Machine-learning estimates, not calculations

formula, theory, remark, work of separation [J/m²]
PdTe₂ (0001)/BaS₃ (101) stack, surrogate r²SCAN+rVV10, this method failed a lab check: work of separation, 0.38
Pm-3m TbMg(100) on Pnma Cr3C2(001), surrogate r²SCAN+rVV10, -, 3.67
P42/mnm CrO2(101) on C2/c CaAl4O7(100), surrogate r²SCAN+rVV10, this method failed a lab check: work of separation, 1.67
Fm-3m AcH2(111) on P63/mmc Tl(10-10), surrogate r²SCAN+rVV10, -, 0.92
Pa-3 PdSb2(100) on Cmcm TaB(010), surrogate r²SCAN+rVV10, -, 3.1
TiSe (101̄0)/AgAlSe₂ (110) stack, surrogate r²SCAN+rVV10, this method failed a lab check: work of separation, 0.58
ScAs (100)/CuAlTe₂ (103) stack, surrogate r²SCAN+rVV10, this method failed a lab check: work of separation, 0.43
P4/mmm CoPt(001) on Pm-3m TiIr3(111), surrogate r²SCAN+rVV10, -, 4.87
Rh (110)/Cr₃C₂ (100) stack, surrogate r²SCAN+rVV10, -, 5.32
I4/mcm Ir3Si(001) on I-43d Sc4C3(100), surrogate r²SCAN+rVV10, this method failed a lab check: work of separation, 3.9
ZrOS (100)/GaAs (100) stack, surrogate r²SCAN+rVV10, -, 2.17
MgTe (101̄0)/Ba₃P₄ (010) stack, surrogate r²SCAN+rVV10, -, 0.79
NbTe₂ (101̄)/Bi₂Ir₂O₇ (100) stack, surrogate r²SCAN+rVV10, -, 0.61
NbB (001)/La₂O₂Te (101) stack, surrogate r²SCAN+rVV10, this method failed a lab check: work of separation, 1.37
MoC (101̄0)/ThSe₂ (101) stack, surrogate r²SCAN+rVV10, this method failed a lab check: work of separation, 1.06
P63/mmc Ti2InN(0001) on F-43m AlP(110), surrogate r²SCAN+rVV10, this method failed a lab check: work of separation, 3.06
Fd-3m LaPt2(111) on I4/mcm Hf2Ge(112), surrogate r²SCAN+rVV10, -, 3.32
ZrMo₂ (110)/NiSi₂ (110) stack, surrogate r²SCAN+rVV10, -, 4
Cr (110)/Ta₆S (100) stack, surrogate r²SCAN+rVV10, -, 3.5
P63/mcm Hf5Ge3(10-11) on P63/mmc Mo2GaC(0001), surrogate r²SCAN+rVV10, -, 4.17
Cu₃Al (100)/CdCl₂ (0001) stack, surrogate r²SCAN+rVV10, this method failed a lab check: work of separation, 0.23
V₃B₂ (201)/HfH₂ (112) stack, surrogate r²SCAN+rVV10, -, 3.47
Ni₃Si (100)/Ca₂Sn (100) stack, surrogate r²SCAN+rVV10, this method failed a lab check: work of separation, 2.22
Ta₅Si₃ (101)/Pd₂Ge (112̄1) stack, surrogate r²SCAN+rVV10, -, 3.75
As (0001)/Sc₂Se₃ (001) stack, surrogate r²SCAN+rVV10, this method failed a lab check: work of separation, 0.38
Fm-3m ThP(100) on Fdd2 Y3Ge5(010), surrogate r²SCAN+rVV10, -, 1.22
Pbcn CaNb2O6(010) on R-3c LaAlO3(10-14), surrogate r²SCAN+rVV10, -, 1.64
TbZn (111)/CuAl₂ (110) stack, surrogate r²SCAN+rVV10, -, 2.89
AlF₃ (101̄4)/BAs (110) stack, surrogate r²SCAN+rVV10, -, 0.72
Nb₃Si₂ (110)/Zr₃AlN (001) stack, surrogate r²SCAN+rVV10, -, 3.74
TaO₂ (100)/CuS (0001) stack, surrogate r²SCAN+rVV10, -, 0.52
Hf₂Si (211)/Li₂AgSb (110) stack, surrogate r²SCAN+rVV10, this method failed a lab check: work of separation, 1.84